Surrogate-model predictions for possibly hypothetical materials (not first-principles results):

When Sb as a dilute alloying solute in bcc W is calculated with ML-r²SCAN, the E_sol relative to the pure solute element is 2.21 eV. We ran ML-r2SCAN+rVV10 on Bi16As8Se76 glass (remark: a learned potential made the glass) and found that its Young's modulus (Y) is 16.2 GPa. When LiTlCu6Ge3O14 (space group P-1) is calculated with ML-DD-r2SCANH with spin-orbit coupling, the estimated E_g is 3.62 eV. When Au as a dilute alloying solute in Zr (space group R-3m) is calculated with ML-r2SCAN+rVV10, the E_sol relative to the pure solute element is -0.69 eV. When Si0.83Hf0.17O0.494N1.004 glass is calculated with ML-r2SCAN+rVV10 (remark: a learned potential made the glass), the Young's modulus (Y) is 181 GPa. When MgB2 (10-11) on SiO2 (110) [I-42d] is calculated with ML-r2SCAN+rVV10 (remark: this method failed a lab check), the interfacial work of separation is 2.20 J/m2. When a PdCoO2 (01-12) contact to Cu2HgSiSe4 (010) is calculated with ML-r2SCAN+rVV10 with HSE06 band edges (remark: this method failed a lab check), the barrier height Φ_Bn is 0.16 eV. We ran ML-HSE06 on NH4CoPO4·H2O (space group Pmn2_1) and found that its estimated E_g is 4.84 eV.